- Sc in Im-3m, dilute Mn solute: ML-DFT-r2SCAN heat of solution from its element 0.19 eV
- Ba2ScTaO6 in Fm-3m: ML-DFT-r2SCAN static dielectric constant 38.4
- amorphous Ge33Si9Se58: ML-r2SCAN+rVV10 (remark: a learned potential made the glass) density 4.29 g/cm³
- amorphous GaInWOx (Ga:In:W = 46:29:25): ML-r2SCAN+rVV10 (remark: a learned potential made the glass) density 6.01 g/cm³
- C₁₂H₉Cl₃INO in P-1, #2: ML-r2SCAN+rVV10 and HSE06 electronic permittivity 3.06
- Rb₄Li₄Hf₃ZnF₂₂ in P1, #1: ML-DFT-HSE06 electronic permittivity 1.99
- TiTc(100) on MgH₂(100), coincidence cell 2: ML-r2SCAN+rVV10 (remark: this method failed a lab check) work of separation 2.53 J/m²
- ThGe(100) contact on InGaZnO₄(11-20): ML-r2SCAN+rVV10 with HSE06 band edges (remark: this method failed a lab check) electron barrier -0.06 eV
- Hg₂SiSe₂S₂ in P-1, #2: ML-r2SCANh static dielectric constant 15.7
- C₁₃H₁₃ClN₄O in P-1, #2, V(O) defect: ML-r2SCAN with HSE06 band edges (remark: further charges may be stable) transition level above valence band (+1/0) 0.55 eV
- interface of InAsP (P fraction 0.8125) with Al₀.₉₃₇₅Ga₀.₀₆₂₅As₀.₆₈₇₅Sb₀.₃₁₂₅ grown on AlAs₀.₂₅P₀.₇₅(001): ML-HSE06 with spin–orbit coupling (remark: this method failed a lab check) hole barrier from the first layer into the second -0.26 eV
- La₉Nb₄Sb₃Te₁₀S₆ in P4/mmm, #123: ML-DFT-HSE06 estimated band gap 0.00 eV